Estimates, from a fitted model

# ML-estimated band gap [electron-volts]
Al0.87In0.13Se | 2.34
SbSe2 | 1.16
PtB4O7 | 3.65
MgAg2Sn0.95Si0.05Se4 (I-4) | 1.60
KHoGeSe4 | 2.19
InO6SbBa2 | 3.08
AgZnP (F-43m) | 0.87
KSn0.25Ge0.75Br3 | 2.51